Machine-learning estimates for possibly hypothetical materials (not calculations)

ML-r²SCAN predicts that amorphous Ag41Si8Se51 (remark: a learned potential made the glass) has an ε_s of 16.8.
ML-r2SCAN+rVV10 gives tetragonal LiK3Br4 (lithium potassium bromide) (I-42m, tetragonal) a hole mass of 3.3 mₑ.
ML-HSE predicts that W incorporated on the Cd sublattice (W_{Cd}) in tetragonal Cd2SeTe (P-4m2, tetragonal) (remark: further charges may be stable) has a (0/1+) donor level above the valence band of 1.13 eV.
ML-r2SCAN+rVV10 gives monolayer WSi2N4 on Re(10-10) a work of separation without relaxation of 0.52 J/m^2.
ML-r²SCAN gives amorphous Si86Mg8Al6 oxide (remark: a learned potential made the glass) an energy of formation of -2.92 eV atom⁻¹.
ML-r²SCAN gives orthorhombic Ni2SiZn (Pmma, orthorhombic) a predicted E_gap of 0.00 eV.
ML-r2SCAN+rVV10 predicts that GeH4Se (Amm2) has an electron band mass of 0.51 mₑ.
an ML model of a dielectric-dependent hybrid + SOC predicts that the barium titanate/lead titanate heterojunction, pseudomorphic on KNbO3(001) (remark: this method failed a lab check) has a conduction band offset E_c(PbTiO3) − E_c(BaTiO3) of 0.09 eV.
ML-r²SCAN predicts that Cr3Ge deposited on 6H-SiC(0001) has an interfacial energy γ of 2.49 J/m^2.
ML-r2SCAN+rVV10 gives trigonal BaCaS2 (barium calcium sulfide) (P-3m1, trigonal) a hole mass of 0.89 mₑ.
ML-r2SCAN+rVV10 gives the (001) surface of orthorhombic Rh5PtSr6 intermetallic (Pmmn, orthorhombic) a work function φ of 2.50 eV.
ML-r2SCAN+rVV10 predicts that monoclinic Al6IN5Se (11-1) (Cc, monoclinic) has a surface energy of 1.38 J/m^2.
ML-r²SCAN predicts that a TaRu/a-ZrO2 stack (remark: a learned potential made the glass; this method failed a lab check) has an effective work function of 4.05 eV.
ML-r²SCAN gives C and N on each other's sites in cubic Si(CN2)2 (silicon dicarbodiimide) (Pn-3m, cubic) (charge: 0) an antisite pair formation energy (nearby sites) of 2.82 eV.
ML-HSEsol gives Mg6PdTi5Cl36 (P321) a predicted E_gap of 2.63 eV.
ML-r2SCAN+rVV10 with HSE06 band edges predicts that P-43m Cu3VS4(110) on P-31m BaSb2O6(10-11) has a valence band offset E_v(Cu3VS4) − E_v(BaSb2O6) of 3.16 eV.